Surrogate-model predictions for real and hypothetical materials (not first-principles results):

Crystal  Space group  Case  Method  Result
orthorhombic Li3POS3  Cmc21, #36  at 300 K  ML-r2SCAN meta-GGA  κL (isotopically pure) 4.3 W/mK
Bi8CdPt7Se20  P3m1  -  ML-r²SCAN+rVV10  estimated band gap 0.00 eV